The room-temperature ML-estimated band gap for GaSb₀.₉O₀.₁ is approximately 0.31 eV.

The room-temperature ML-estimated band gap for Sn₀.₅₈Ge₀.₄₂S is approximately 1.4 eV.

The room-temperature ML-estimated band gap for K₂Hg₃Si₂Se₈ is approximately 2.3 eV.

The room-temperature ML-estimated band gap for CsSn₀.₂₆Ge₀.₇₄Br₃ is approximately 2.3 eV.

The room-temperature ML-estimated band gap for KSmSiS₄ is approximately 3.2 eV.

The room-temperature ML-estimated band gap for CoCl₃ (cobalt trichloride) is approximately 2.4 eV.

The room-temperature ML-estimated band gap for Gd₂W₂SeS₆ is approximately 1.2 eV.

The room-temperature ML-estimated band gap for Sn₀.₇₇Ta₀.₂₃O₂ is approximately 3.8 eV.

The room-temperature ML-estimated band gap for Ba2NbAlO6 is approximately 3.8 eV.

The room-temperature ML-estimated band gap for HgO₀.₇₁S₀.₂₉ (#186) is approximately 1.7 eV.

The room-temperature ML-estimated band gap for Ba4Te3S9Cl2 is approximately 2.4 eV.

The room-temperature ML-estimated band gap for CsP₀.₂V₀.₈S₂O₇ is approximately 2.4 eV.

The room-temperature ML-estimated band gap for Mg₃TeAs₂Pb₃O₁₄ is approximately 4.1 eV.

The room-temperature ML-estimated band gap for K2.9Rb0.1Ga3Ge7Se20 is approximately 2.5 eV.

The room-temperature ML-estimated band gap for Li₂Ga₂SiS₆ is approximately 4.1 eV.

The room-temperature ML-estimated band gap for Al₀.₀₄Fe₁.₉₆O₃ is approximately 2.0 eV.